Neural-network predictions for real and hypothetical materials.

PuAt3 (space group P63/m, hexagonal) | ML-r²SCAN | mean electron effective mass: 14 electron masses